Estimates, from a fitted model

For each compound: ML-estimated enthalpy of formation [eV atom⁻¹]; ML-estimated thermal conductivity [W/(m K)]; ML-estimated Debye temperature θ_D [K]; ML-estimated Young's modulus [GPa]
Cd2 Sn1 (Fm-3m), -0.01, 38, 173, 41.8
Co2 Ge1 W1 (Fm-3m), -0.16, 15, 315, 195
S4 Zn3, -0.79, 2.5, 323, 79
CoS0.801Se0.089, -0.49, 6.3, 417, 153
KCaN, -0.49, 3.5, 337, 53
P1 Sb2 Se2, -0.14, 1.2, 178, 35.6
Cs3CeMnCl8, -2.3, 0.63, 174, 26.0
O4 Ru1, -0.64, 3.6, 199, 21.2